The (010) surface plane of RuZr (Cmcm, no. 63) was studied in ML-RPBE, where its adsorption energy of N by RPBE equals -1.12 eV.

Within an ML model of the study of adsorption in HSE06+D4 (starting from r2SCAN+rVV10's structures), the (211) surface plane of Ni₄ZrSb₂ (P4₂/mnm, no. 136) is found to have an adsorption energy of H by HSE06+D4 of -0.93 eV.

The (100) surface plane of Y₃Si₂N (P4/mbm, no. 127) was studied in ML-RPBE, where its adsorption energy of C by RPBE equals 2.22 eV.

The (101̄1) surface plane of IrBaO₃ (P6₃mc, no. 186) was studied in ML-r2SCAN meta-GGA, where its adsorption energy of H by r2SCAN equals -1.09 eV.

The (100) surface of LaNi4Zn (F-43m) was studied in ML-r2SCAN meta-GGA, where its adsorption energy of H by r2SCAN equals -0.79 eV.

Within ML-RPBE, the (100) surface plane of Sn₂Zn (P1̄, no. 2) is found to have an adsorption energy of OH by RPBE of 0.26 eV.

The (221) surface plane of NiMnV₆ (Pm3̄, no. 200) was studied in an ML model of the study of adsorption in HSE06 (starting from r2SCAN's structures), where its adsorption energy of CH3 by HSE06 equals -0.38 eV.

Within ML-r2SCAN meta-GGA, the (131) surface plane of V₅B₆ (Cmmm, no. 65) is found to have an adsorption energy of H by r2SCAN of -0.78 eV.

Within ML-RPBE, the (303̄1) surface plane of ordered Ta₂Ge₀.₅Si₀.₅C (P6̄m2, no. 187) is found to have an adsorption energy of N by RPBE of -1.34 eV.

Within ML-r2SCAN meta-GGA, the (001) surface plane of ordered Sr₁.₅Ca₁.₅Ni₅P₂Pd (Pmma, no. 51) is found to have an adsorption energy of H by r2SCAN of -0.58 eV.

The (101) surface plane of SnCoY (Pnma, no. 62) was studied in an ML model of the study of adsorption in HSE06 (starting from r2SCAN+rVV10's structures), where its adsorption energy of S by HSE06 equals -2.73 eV.

Within an ML model of the study of adsorption in HSE06 (starting from r2SCAN's structures), the (101) surface plane of TiSmSi (Pnma, no. 62) is found to have an adsorption energy of F by HSE06 of -3.01 eV.